Surrogate-model predictions

Within ML-estimated HSE06 hybrid DFT, migration of the Ti$_{Be}$–V$_{Be}$ pair in wurtzite beryllia [P6$_3$mc] (neutral charge state) is found to have a migration barrier of 2.38 eV.
Migration of the Se$_{O}$–V$_{O}$ pair in rock-salt magnesia [Fm-3m] (2+ charge state) was studied in surrogate r2SCAN meta-GGA, where its migration barrier equals 2.72 eV.
Within surrogate HSE06 hybrid DFT, migration of the C interstitial in zircon-type hafnium orthosilicate [I4$_1$/amd] (2+ charge state) is found to have a migration barrier of 1.85 eV.
Migration of the O$_{Ti}$–V$_{Ti}$ pair in C54 titanium disilicide [Fddd] was studied in ML-estimated r2SCAN meta-GGA, where its migration barrier equals 4.17 eV.
Within ML-estimated r2SCAN meta-GGA, migration of the Ta interstitial in bulk 2H-molybdenum disulphide [P6$_3$/mmc] (2+ charge state) is found to have a migration barrier of 1.52 eV.
Migration of the Ti interstitial in wurtzite aluminum nitride [P6$_3$mc] (4+ charge state) was studied in surrogate r2SCAN meta-GGA, where its migration barrier equals 2.13 eV.
Migration of the Cu interstitial in monoclinic hafnia [P2$_1$/c] (neutral charge state) was studied in surrogate HSE06 hybrid DFT, where its migration barrier equals 1.93 eV.
Migration of the Ge$_{Ga}$–V$_{Ga}$ pair in zinc-blende gallium antimonide [F-43m] (1- charge state) was studied in surrogate r2SCAN meta-GGA, where its migration barrier equals 1.55 eV.